Surrogate-model predictions

{"compound": "P63/mmc Ru(0001) on I4/mcm CuAl2(101)", "method": "ML-predicted r²SCAN+rVV10", "work of separation [J/m²]": 4.18}
{"compound": "LaCu2(10-11) deposited on AuZn(100)", "method": "ML-predicted r²SCAN+rVV10", "work of separation [J/m²]": 2.49}
{"compound": "Pmmn Ag3Sn(001) on I4/mmm RbAgO(110)", "method": "ML-predicted r²SCAN+rVV10", "remark": "this method failed a lab check: work of separation", "work of separation [J/m²]": 0.54}
{"compound": "Y(0001) coating on C-terminated W2C(110)", "method": "ML-predicted r²SCAN+rVV10", "remark": "this method has passed no lab check, and failed one on pairs that react", "work of separation [J/m²]": 3.89}
{"compound": "Cu3Ge(100) deposited on K3OI(110)", "method": "ML-predicted r²SCAN+rVV10", "remark": "this method failed a lab check: work of separation", "work of separation [J/m²]": 0.43}
{"compound": "Fm-3m Pd(100) on P4/mmm BaNb4O6(100)", "method": "ML-predicted r²SCAN+rVV10", "work of separation [J/m²]": 3.51}
{"compound": "MgO(100) deposited on LiO(10-10)", "method": "ML-predicted r²SCAN+rVV10", "work of separation [J/m²]": 1.01}
{"compound": "ZrSe2(0001) deposited on TiO2(112) [I41/amd]", "method": "ML-predicted r²SCAN+rVV10", "work of separation [J/m²]": 0.2}